# Values estimated by a neural network

formula; theory; mass density (ρ) [g/cm3]
amorphous Mg44Al35Si21 oxide; an ML model of a learned potential; 2.77
glassy Si₀.₅₁Sr₀.₂₃Sc₀.₂Ti₀.₀₆O₁.₅₂N₀.₁; an ML model of a learned potential; 3.23
glassy Al₁₀As₂₅Te₄₀Se₂₅ (at.%); an ML model of a learned potential; 4.90
glassy Si₂₆As₃₂S₄₂ (at.%); an ML model of a learned potential; 2.49
glassy SiO₂–La₂O₃–TiO₂ (81.8 mol% SiO₂, 13.6 mol% La₂O₃, 4.5 mol% TiO₂); an ML model of a learned potential; 3.25
glassy Ga₂O₃–Al₂O₃–Ta₂O₅ (50 mol% Ga₂O₃, 39 mol% Al₂O₃, 11 mol% Ta₂O₅); an ML model of a learned potential; 4.36
glassy Ge₀.₇Sc₀.₃O₁.₆₉N₀.₁₁; an ML model of a learned potential; 3.72
glassy Si₀.₄₃Al₀.₂₅Mg₀.₂₄Ta₀.₀₈O₁.₁₆N₀.₃₅; an ML model of a learned potential; 3.31